Estimates, from a fitted model

Regarding Ti2B17 (R-3m), its ML-estimated Debye temperature is 1093 K.
Regarding Ag3GeP7, its ML-estimated thermal conductivity k is 2.2 W/(m K).